Predictions of a model fitted to DFT for known or invented materials.

(40-1) Pb2CeCl8 surface [C2/m]
functional: ML-r²SCAN+rVV10
surface energy: 0.21 J/m²

HfPt$_{3}$/H-terminated diamond(100)
functional: ML-r²SCAN with HSE06 band edges
remark: this method failed a lab check
electron barrier: 4.86 eV

C8H10K4O13 [C2]
functional: ML-r²SCAN+rVV10
mean electron effective mass: 6.3 electron masses

RbCeZnS3 [Cmcm], S on Ce's site
functional: ML-DD-RSH-CAM
remark: further charges may be stable
transition level above valence band (0/-1): 2.36 eV